# Approximate values from a learned model for real and hypothetical materials

* monoclinic C₁₀H₃Cl₆NO [P2₁]: ML-DFT-r2SCAN largest effective e_31 of a substrate-clamped film 0.078 C m⁻²
* BaGa2As2O7 [R32]: ML-DFT-r2SCAN largest effective e_31 of a substrate-clamped film 0.254 C m⁻²
* triclinic Cs₃FeF₈ [P1]: ML-PBEsol+U largest effective e_31 of a substrate-clamped film 0.075 C m⁻²
* monoclinic MgCd₃In₂Ag₂Se₄S₄ [Cm]: ML-r2SCAN+rVV10 and r2SCAN largest effective e_31 of a substrate-clamped film 0.39 C m⁻²
* orthorhombic Li₂CdSnSe₄ [Pmn2₁]: ML-DFT-r2SCAN largest effective e_31 of a substrate-clamped film 0.257 C m⁻²
* monoclinic AgZn₂GaPo₂S₂ [Cm]: ML-r2SCAN+rVV10 and r2SCAN largest effective e_31 of a substrate-clamped film 0.205 C m⁻²
* tetragonal CsVO₂N₂H₄ [P4₃2₁2]: ML-DFT-r2SCAN largest effective e_31 of a substrate-clamped film 0.048 C m⁻²
* GeBPN4 [R3]: ML-DFT-r2SCAN largest effective e_31 of a substrate-clamped film 0.323 C m⁻²
* monoclinic SrAlMnNbO₆ [Pc]: ML-r2SCAN+U and HSE06 largest effective e_31 of a substrate-clamped film 0.82 C m⁻²
* Au2MgSiS4 [I-42m]: ML-DFT-r2SCAN largest effective e_31 of a substrate-clamped film 0.44 C m⁻²
* hexagonal Sr₂Si₃O₈ [P6₃mc]: ML-DFT-r2SCAN largest effective e_31 of a substrate-clamped film 0.230 C m⁻²
* tetragonal AlTiMoO₆ [P4₂nm]: ML-r2SCAN+U and HSE06 largest effective e_31 of a substrate-clamped film 0.66 C m⁻²
* tetragonal Tl₂HgSiTe₄ [I4̄2m]: ML-r2SCAN+rVV10 and r2SCAN largest effective e_31 of a substrate-clamped film 0.55 C m⁻²
* trigonal silver bismuth sulfide [P3m1]: ML-r2SCAN and PBEsol+U largest effective e_31 of a substrate-clamped film 1.84 C m⁻²
* GaZrSbO6 [P42nm]: ML-DFT-r2SCAN largest effective e_31 of a substrate-clamped film 0.52 C m⁻²
* tetragonal Tl₂HgSnS₄ [I4̄2m]: ML-r2SCAN+rVV10 and r2SCAN largest effective e_31 of a substrate-clamped film 0.49 C m⁻²
* Y3Ta4BiO16 [P-421m]: ML-r2SCAN+rVV10 and r2SCAN largest effective e_31 of a substrate-clamped film 0.92 C m⁻²
* CaPr2AlSnH7 [P3m1]: ML-DFT-r2SCAN largest effective e_31 of a substrate-clamped film 0.55 C m⁻²
* monoclinic SrGeOsO₆ [C2]: ML-DFT-r2SCAN largest effective e_31 of a substrate-clamped film 0.71 C m⁻²
* monoclinic lithium trihydrogen selenite [Pc]: ML-DFT-r2SCAN largest effective e_31 of a substrate-clamped film 0.248 C m⁻²
* cubic Al₂GaAs₃ [F4̄3m]: ML-DFT-r2SCAN largest effective e_31 of a substrate-clamped film 0.100 C m⁻²
* triclinic CuAg₂SiO₃Te [P1]: ML-r2SCAN+rVV10 and r2SCAN largest effective e_31 of a substrate-clamped film 0.61 C m⁻²
* tetragonal Sr₄SnSe₅ [I4]: ML-r2SCAN+rVV10 and r2SCAN largest effective e_31 of a substrate-clamped film 0.182 C m⁻²
* tetragonal MgZnSiO₄ [P4₁22]: ML-DFT-r2SCAN largest effective e_31 of a substrate-clamped film 0.0266 C m⁻²